# Predictions of a model fitted to DFT for materials that may not exist

At the ML-DFT (r2SCAN) level, CaAg₃Ir₂Pt₃ (space group C2, #5) shows a G of 60 GPa.
According to ML-DFT (r2SCAN), SmNi₆Sn₆ (space group P6/mmm, #191) has a G of 60 GPa.
At the ML-r2SCAN+rVV10 level, Bi₁₆MoSb₁₅Te₄₇I (space group Cm, #8) shows a G of 15.3 GPa.
At the ML-DFT (r2SCAN) level, Rb4Cr3W17N27 (space group P2/m) shows a G of 79 GPa.
At the ML-r2SCAN+rVV10 level, In₆CoF₁₀ (space group P1̄, #2) shows a G of 11.7 GPa.
At the ML-DFT (r2SCAN) level, GdSb₂Te₄I (space group P4/mmm, #123) shows a G of 15.4 GPa.
At the ML-r2SCAN+rVV10 level, TlPrZnTe₃ (space group Cmcm, #63) shows a G of 13.2 GPa.
At the ML-r2SCAN+rVV10 level, Cs₂ScCoSb₄ (space group P2/m, #10) shows a G of 16.9 GPa.
According to ML-DFT-PBEsol, Ga₄Bi₃N (space group P4̄3m, #215) has a G of 20.7 GPa.
At the ML-DFT (r2SCAN) level, BeSnO₂(OLi)₂ (space group C2/m, #12) shows a G of 68 GPa.
At the ML-DFT (r2SCAN) level, Ca₄PdPt₃ (space group P4/mmm, #123) shows a G of 29.7 GPa.
According to ML-r2SCAN+rVV10, K₆BeGa₂Sn₂As₆ (space group P1̄, #2) has a G of 15.8 GPa.
According to ML-r2SCAN+rVV10, Tl2UCl5F (space group P42/n) has a G of 9.3 GPa.
At the ML-DFT (r2SCAN) level, LiLaK₆B (space group F4̄3m, #216) shows a G of 3.60 GPa.
According to ML-r2SCAN+U, ZnFe4SiO8 (space group Imm2) has a G of 63 GPa.
At the ML-r2SCAN+U level, SrCoSeO₆ (space group C2, #5) shows a G of 57 GPa.
At the ML-DFT-PBEsol level, Tb₅Pd₂Te₂ (space group Cmce, #64) shows a G of 22.5 GPa.
At the ML-DFT (r2SCAN) level, ZnSc2S4 (space group Imma) shows a G of 37.7 GPa.
At the ML-DFT (r2SCAN) level, Ce2Tc (space group I4/mmm) shows a G of 25.9 GPa.
At the ML-DFT (r2SCAN) level, PtAuIn₂ (space group P3̄m1, #164) shows a G of 26.3 GPa.
At the ML-DFT (r2SCAN) level, Sn7Ga24VN32 (space group P-43m) shows a G of 89 GPa.
According to ML-DFT (r2SCAN), Ta₂FePb₂W₂S₁₂ (space group C2/m, #12) has a G of 21.3 GPa.
At the ML-DFT (r2SCAN) level, Ge₃S₅ (space group Pmmn, #59) shows a G of 11.9 GPa.
At the ML-DFT (r2SCAN) level, Sc3RhRuGa4 (space group P-6) shows a G of 50 GPa.
At the ML-DFT (r2SCAN) level, Ca₇Pd₂Te₂ (space group Imm2, #44) shows a G of 17.5 GPa.
At the ML-r2SCAN+rVV10 level, K9Rb4Na3Ag8Sb8 (space group Pm) shows a G of 10.3 GPa.
At the ML-r2SCAN+rVV10 level, Mg₃SPo₂ (space group Cc, #9) shows a G of 13.1 GPa.
According to ML-DFT (r2SCAN), AlCr₂Ga₂B₇ (space group C2, #5) has a G of 122 GPa.
According to ML-r2SCAN+rVV10, Sn₂GeO₆ (space group C2/m, #12) has a G of 85 GPa.
According to ML-DFT-PBEsol, Ag₄CdGa₃ (space group P3m1, #156) has a G of 21.4 GPa.
According to ML-DFT (r2SCAN), Ge6CoSe2 (space group P-62m) has a G of 37.5 GPa.
According to ML-DFT (r2SCAN), K₂VO₂F₃ (space group Pnma, #62) has a G of 16.8 GPa.